CsGeON in Pca2_1, orthorhombic / ML-DFT (r2SCAN) / maximum ωLO(Γ) 868 cm-1
MgZnInGeF12 in R-3 / ML-DFT (r2SCAN) / maximum ωLO(Γ) 642 cm-1
Ni3Sc2AsO9 in Pc, monoclinic / ML-r²SCAN+U / maximum ωLO(Γ) 731 cm-1
Sr2F3At in P-3m1, trigonal / ML-DFT (r2SCAN) / maximum ωLO(Γ) 369 cm-1